A fitted model's guesses for possibly hypothetical materials (not calculations):

[ML-HSE06] LiErS2 (R-3m), (10-17) surface, from the bulk band edges (remark: 4f levels left out): ionization energy = 5.92 eV